C$_{13}$H$_{10}$GaCl$_{2}$Se$_{3}$ (Cc, No. 9)
functional: ML-r²SCAN+rVV10
valence-band hole effective mass: 7.5 m_e